Machine-learning estimates, not calculations

## polar orthorhombic HfO2, Ta_Hf substitutional defect in the first coordination shell of one Sn atom in place of a host Hf atom
ML-estimated HSE06 results
reaction energy gain for Sn_Hf(-2) + Ta_Hf(-1) → Sn_Hf–Ta_Hf(-3): -0.05 eV